Estimates, from a fitted model

# ML-estimated electron affinity [eV]; ML-estimated thermal conductivity κ [W/mK]; ML-estimated band gap [eV]; ML-estimated atomic volume [Å³ per atom]
H6PtCNCl3 | 3.74 1.28 2.73 13.25
Sc2Se3 | 4.13 2.88 1.52 23.9
Zn0.53Mg0.47O | 3.31 16.2 4.46 11.47
TiH6CNCl3 (Pc, #7) | 3.90 1.48 2.70 13.56
Zn2TiI4Br4 | 4.52 0.70 2.18 35.3
Li8SN2 | 1.58 3.14 2.77 11.08
SnNiN2 | 4.07 24.0 1.10 11.12
AlH5CI3N2 (Amm2, #38) | 3.05 1.26 2.84 20.1
Ag2CdGeSe4 (P31, #144) | 4.76 0.488 1.48 25.8
ZnInCsSe3 | 2.77 0.81 2.53 31.3
KLu2Cl7 | 1.83 1.35 6.55 28.6
Rb0.03Cs0.97K2Sb | 1.05 0.59 1.11 40.1
Sn3AgInSe8 | 4.83 0.64 1.16 26.4
Br23Ge2I3 | 4.61 0.56 2.02 34.7
Li0.76Zn0.24Ga0.1C1.9N3 (Cmc21, #36) | 2.65 4.84 4.26 12.77
Be2SrP2 | 2.25 7.9 1.65 17.25
Ga2Li2Na3Cl11 | 2.77 0.92 5.29 22.9
SrTi3SeS6 | 4.42 0.87 0.56 20.6
Ta3S8 | 4.66 2.99 0.73 19.39
Zn0.46Sn1.54N2 | 4.15 14.2 1.31 14.09
Ca11Si5P3N11 | 1.56 3.65 2.56 15.84
BaFeCu2Se4 | 4.27 1.29 0.68 23.6
CdAl2Se3S | 4.14 1.74 3.23 24.7
Bi2AlSe2BrF4 | 3.98 0.86 1.71 20.3